These calculated values have been blurred a little, so none is exact

Formula & Symmetry & System & Method & Remark & Result \\
\hline
InGaAs2 & P-4m2 & Te migration by the vacancy mechanism, ordered zinc-blende, on As's site, paired with a vacancy of As, charge +2 & approximate DFT-HSE06 & The guest and the vacancy have formal charges of one sign, so they may repel, and be kept together only by the definition; In r2SCAN, at the highest saddle, a mostly filled level lies 0.22 eV above the host's conduction edge, so with that method's gap the defect may not hold this charge there & energy barrier for migration within the (0 0 1) plane 2.53 eV \\
ordered ferroelectric Hf$_{0.5}$Zr$_{0.5}$O$_{2}$ & #7 & Ag diffusing interstitially, charge state +2, unpaired electrons: 1 & approximate DFT-r2SCAN & - & migration barrier along [1 0 0] 1.82 eV \\
anatase TiO$_{2}$ & #141 & Mo diffusing interstitially, charge state +4 & approximate DFT-HSE06 & If the spin changes on the way, to 2 unpaired electrons, the barrier in r2SCAN could be as low as 1.45 eV; If the spin changes on the way, to 2 unpaired electrons, the barrier in HSE06 could be as low as 1.45 eV & migration barrier for 3D percolation 2.06 eV \\
MoS2 & P63/mmc & Mg migration by the interstitial mechanism, bulk 2H, charge +2 & approximate DFT-r2SCAN & - & energy barrier for migration within the (0 0 1) plane 1.3 eV \\
bixbyite In$_{2}$O$_{3}$ & #206 & He diffusing interstitially, charge state 0 & approximate DFT-r2SCAN & - & migration barrier for 3D percolation 0.6 eV \\
tetragonal ZrO$_{2}$ & #137 & N diffusing interstitially, charge state +3 & approximate DFT-r2SCAN & The lowest form's or the saddle's largest moves, in the smaller cell and then in HSE06, add up to over 0.8 Å, so HSE06's value is less sure & migration barrier for 3D percolation 0.45 eV \\
rhombohedral YOF & #166 & Cr diffusing interstitially, charge state +3, unpaired electrons: 3 & approximate DFT-r2SCAN & r2SCAN's barrier changed by +0.56 eV from the smaller supercell to the larger, so it may not be converged in the cell's size; In r2SCAN the search met a form with two or more host atoms on other elements' sites, 2.6 eV under the path's top & energy barrier for migration within the (0 0 1) plane 2.86 eV \\
zinc-blende ZnTe & #216 & Cl diffusing interstitially, charge state +1 & approximate DFT-HSE06 & The final single points moved r2SCAN's barrier by -0.15 eV, so it depends on the k-points, or on which electronic state a run finds & migration barrier for 3D percolation 0.16 eV \\